Estimates, from a fitted model

For each compound: ML-estimated static dielectric constant; ML-estimated thermal conductivity [W/(m K)]; ML-estimated heat of formation [eV/at.]
CaTi(GeO3)3, 13.4, 2.4, -2.45
Rb3C2O5, 5.6, 1.1, -1.88
SrSn0.11V0.89O3, 41.7, 4.3, -2.92
YTaF8, 7.1, 1.9, -3.75
Ba0.6Sr0.4MnN3, 16.5, 2.8, -0.51
CaClI, 6.5, 1.6, -2.30
Ba2Sc2Ge4O13, 11.1, 2.4, -2.76
Cd0.24Mg0.76O, 11.9, 9, -2.64
Ba1.8Sr0.2DyNbO6 [I4/m, #87], 38.9, 2.4, -3.41
Sc2FeSe4, 14.3, 2.5, -1.45
Dy3Nb0.9Ta0.1O7 [Fm-3m, #225], 24.4, 1.0, -3.64
PbSn0.53Ti0.47O3, 803, 2.4, -2.03
MnI0.8As1.2O6, 9.6, 2.0, -1.34
barium gadolinium tantalate, 38.5, 2.8, -3.45
SrEr2In4O10, 16.6, 2.6, -2.68
Sr4ErGa3O10, 12.3, 1.9, -2.94
Sr3Ho2Se10O26, 10.9, 1.1, -1.76
K2SrN4O12, 5.1, 1.1, -1.07
Si0.92Ge0.08O2, 4.77, 4.3, -3.05
Nb3AgSe2O12, 29.2, 1.4, -1.96
LuFe2N4, 21.6, 9, -0.56
BRhCl, 11.9, 9, -0.60
holmium(III) selenide, 15.3, 2.0, -2.10
Ba0.54Sr0.46TiO3, 639, 4.1, -3.45
Gd6SO12, 15.0, 2.6, -3.47
Ba2EuTaO6, 36.1, 3.1, -3.44
Zn2Mo3S8 [C2/c, #15], 12.1, 3.9, -0.88
La6S12W, 20.8, 1.2, -2.11
MgAs2 [P21/c, #14], 13.3, 4.1, -0.42
Fe0.06Cr1.94O3 [R-3c], 13.3, 12, -2.33
HoSiO3, 10.7, 4.6, -3.54
Pr3Hg3Ga3SO15, 15.1, 1.3, -2.22